Estimated by a model fitted to DFT

## CuMnAs(001) on a Nb(100) substrate
ML-estimated r2SCAN+rVV10 results
work of separation: 3.63 J/m²

## I41md NbP(101) on Fm-3m Th(111)
ML-estimated r2SCAN+rVV10 results
work of separation: 3.5 J/m²